Estimates from a network trained on simulations for materials that may not exist (not calculations)

[ML-DFT-HSE06] Bi2MgO4 (space group P3): predicted bandgap energy = 3.40 eV
[ML-DD-RSH-CAM] GaN4SbZn2 (space group Pna21), N vacancy (V_N) (remark: further charges may be stable): ε(1+/0) − Ev = 2.31 eV
[ML-DFT-r2SCAN] amorphous Si0.68La0.32O1.84 (remark: a learned potential made the glass): predicted bandgap with tail states = 4.55 eV
[ML-r2SCAN with HSE06 band edges] Cu2BeSnS4 (space group I-42m), Sb on Sn's site (remark: further charges may be stable): ε(0/1-) − Ev = 0.89 eV
[ML-r2SCAN with HSE06 band edges] LiMgPbSe3 (space group Cm), Li vacancy (V_Li), optimal growth conditions for forming the defect (remark: further charges may be stable): defect formation energy at mid-gap = 0.63 eV
[ML-r2SCAN+rVV10] amorphous Si55Ba45 oxynitride with 52% N (remark: a learned potential made the glass): energy of formation from the elements = -2.12 eV atom⁻¹
[ML-HSE06 + spin-orbit coupling] interface of AlxGa1−xAs (x = 0.75) with In0.5Al0.5As0.25P0.75, strained to In0.482Al0.518As (001) (remark: this method failed a lab check): barrier height for electrons going from Al0.75Ga0.25As to In0.5Al0.5As0.25P0.75 = 0.01 eV
[ML-r2SCAN+rVV10 with HSE06 band edges] Rb2CdCl4 (space group I4/mmm), Ag on Cd's site, in the growth that favours it most (remark: further charges may be stable): defect formation energy at mid-gap = 0.17 eV
[ML-DFT-r2SCAN] Rh3Se2Ti2 (space group C2): unscreened plasma frequency = 1.83 eV
[ML-r2SCAN+rVV10] amorphous Zn0.58Lu0.24Nb0.18O1.39 (remark: a learned potential made the glass): Young's modulus E = 94 GPa
[ML-DFT-HSE06] CaO2 (space group C2/c), O-site Cl (Cl_O) (remark: further charges may be stable): ε(1+/0) − Ev = 1.54 eV
[ML-r2SCAN+rVV10] Ia-3 Lu2O3(100) deposited on R-3m MgCN2(11-20), lattice match 3 (remark: this method failed a lab check): work of separation (WoS) = 1.37 J/m²